ML estimates for known or invented materials.

Formula	Space group	Theory	Result
RbTaSeO6	P-31c, No. 163	ML-r2SCAN	predicted energy band gap 2.4 eV
Pt2Si on BeTe(110)	-	ML-r2SCAN	interfacial energy per unit area (γ_int) 1.1 J m-2